Estimates, from a fitted model

# ML-estimated Debye temperature Θ_D [K]; ML-estimated isotropic shear modulus [gigapascals]; ML-estimated enthalpy of formation ΔH_f [eV/atom]
Nd₀.₁₅La₀.₈₅: 146 15 -0.04
AgAlSr₂Ge₂: 268 35 -0.55
Co₃Y₂Ge₅: 382 62 -0.61
Mn₁.₄₄Si₂.₅₆: 738 120 -0.29
Ga₂Na₂Sb₃: 194 13 -0.34
Ta₂V₂.₈₃Si₁.₁₇: 391 100 -0.39
Ba2Zn2Si3: 311 36 -0.44
CsCd2Se3: 150 11 -0.9
ErSb₁₂Os₄ (#204): 263 56 -0.22
MnCoDyO₄: 416 58 -2.5
B₂Ga₀.₀₃Ir₅Mn₂.₁₂: 293 110 -0.35
CaPt3: 257 71 -0.68
CePd₁.₂₄In₂.₇₆: 199 29 -0.69
Ir₇Zr₆Ge₁₆: 319 76 -0.68
Zr₂NdB₂C: 450 90 -0.75
CeCu2Si0.71Ge1.29: 325 60 -0.58